crystal & space group & method & remark & result \\
\hline
monolayer ZrS3 on Td-WTe2 & - & ML-r2SCAN+rVV10 with HSE06 band edges & this method failed a lab check & φ$_{Bn}$ 0.2 eV \\
ZrP2O7 & C2/m & ML-HSE06 & - & predicted band gap E$_g$ 6.3 eV \\
BeS(11-20) slab & No. 160 & ML-r2SCAN & - & ionisation energy 6.8 eV \\
ZnRh$_2$Se$_4$(331) slab & No. 227 & ML-r2SCAN+rVV10 & - & ionisation energy 5.1 eV \\